The numbers that follow are not calculations or measurements: all are machine-learned estimates of what the specified method would give. Some random noise has been added.

Estimated complex binding energy (neutral defects, positive if bound) for the O-Ca pair (O(Si)–Ca(Ge)) in zinc-blende Si0.5Ge0.5 (No. 216, alloy with ordered site occupancy) (ML-HSE06): about 3.6 eV.
In ML-HSE06, the interstitial trapping energy (energy before capture minus energy after, neutral charge states throughout) associated with a single vanadium interstitial held at a vacant site bordered by two As in substitutional positions in Si-I is 2.6 eV.
ML-HSE06 puts the binding energy (positive if they attract) (between neutral defects) for a tungsten–iron defect pair (W_Ge–Fe_i) in zinc-blende Si0.5Ge0.5 (F-43m, No. 216, long-range-ordered alloy) at 1.8 eV.
If you need the binding energy (positive if they attract) (between neutral defects) for the complex formed by a Sc interstitial and a B interstitial in GaN, ML-HSE06 gives 1.1 eV.
The ML-HSE06 value of the binding energy Eb (neutral defects, energy released on pairing) for Au on Ge's site next to interstitial Na in diamond-cubic Ge (Fd-3m) is 1.22 eV.
For reference, the ML-HSE06 Eb (energy cost of separating the pair) for neutral defects for the Hf_Si–Be_Ge center in zinc-blende SiGe (#216, an ordered alloy) is about 1.3 eV.
